Machine-learning estimates, not calculations

Calculations on the 0 state of Be in interstitial configuration in wurtzite AlN with ML-HSE06 yield a migration energy of 1.4 eV. Calculations on the 1NN complex of one Be atom in place of a host Zr atom with substitutional Cl on the O site in monoclinic ZrO2 (space group P21/c) with ML-HSE06 (remark: shallow levels aren't counted) yield a thermodynamic charge transition level (+1/-1) from the valence band of 1.32 eV. With estimated HSE06, we obtain for a complex of fluorine in place of one oxygen atom and niobium at a gallium site in beta-Ga2O3 (space group C2/m) a binding energy with the Fermi level at mid-gap of -0.95 eV. Calculations on interstitial H next to interstitial Mn in β-Si3N4 (space group P63/m) with estimated HSE06 yield a binding energy (positive if they attract) (H_i(-1) + Mn_i(0) → H_i–Mn_i(-1)) of 0.71 eV.